Learned estimates of DFT results for known or invented materials (not first-principles results)

When Ga4Zn3 in R-3, no. 148 is calculated with ML-r2SCAN, the elastic constant C13 is 54 GPa.
We ran ML-r2SCAN on LaAl2Zn4In2Ga in P-3m1 and found that its elastic constant C13 is 47 GPa.
When SrZn2SnSi in I4mm, no. 107 is calculated with ML-r2SCAN, the elastic constant C13 is 39 GPa.
We ran ML-r2SCAN on Fe2AsCo3 in Cmmm, no. 65 and found that its elastic constant C13 is 145 GPa.